Surrogate-model predictions

At the estimated r²SCAN+rVV10 level, P4/nmm WO3(001) on P-43m Cu3VS4(100) shows a work of separation of 0.53 J/m^2.